Estimates, from a fitted model

Columns: ML-estimated lattice constant a [Angstrom]; ML-estimated bulk modulus B [GPa]; ML-estimated total thermal conductivity [W/(m K)]
NaBa2HGa3 (P4/mbm) | 7.9, 32, 1.6
Zr2S (P4_2/mnm) | 5.36, 130, 17
CaFe2 (Fd-3m) | 7.2, 79, 15
Zn2NiMo (Fm-3m) | 5.09, 160, 26
Te0.7Mo0.3PbO4 (I4_1/a) | 6.3, 71, 1.3
MnNa2CoO4 (R-3m) | 3.54, 120, 3.8
TmIr2Ge2 (I4/mmm) | 4.16, 170, 16
HgNCl3F4 (P4/mmm) | 7.1, 12, 0.70
AsCo0.74Cr1.26 (P-62m) | 6.8, 130, 3.4
SrSiAg2Se4 (I-4) | 7.2, 45, 0.50
ordered Ba0.5Sr0.5F2 (P4/nmm) | 5.38, 59, 3.2
Dy7Cu3IO13 (F-43c) | 5.72, 130, 3.7
Cr4N3 (P6/mmm) | 5.54, 260, 12
Ti2Al0.11Ga0.89C (P63/mmc) | 3.08, 150, 33
Cs3LuS3 (P2_13) | 9.7, 21, 0.66
Cs3ZnF5 (I4/mcm) | 8.4, 24, 0.8
NaLa3Os2O9 (P6_3/mmc) | 7.1, 130, 2.2
Ag0.95Cu0.05CrSe2 (R3m) | 3.77, 58, 0.48
Cu0.96Ag0.04 (Fm-3m) | 5.23, 140, 310
Ba2CuO2I2 (I4/mmm) | 4.32, 35, 1.8
Ho2.9RhMg2.1 (F-43m) | 11.1, 60, 10
Ir0.74Re0.26 (Fm-3m) | 3.50, 360, 68
CsTmTe2 (R-3m) | 4.49, 30, 1.3
CdFe2O2S2 (P4_2/nmc) | 6.5, 66, 3.9
Sr3NbAl3(SiO7)2 (P321) | 8.4, 100, 1.8
YbBi2O4F (P4/mmm) | 4.05, 90, 1.9
NdGe2Pd2 (I4/mmm) | 4.29, 110, 21
KCu3Ru4O12 (Im-3) | 7.5, 220, 6.6
LuNd3C3 (P63/mmc) | 5.89, 80, 5.1
HgCl3 (P6_3/m) | 7.1, 13, 0.70
Hf2Ag (I4/mmm) | 3.21, 120, 29
MgAg2SnS4 (I-4) | 5.83, 52, 0.9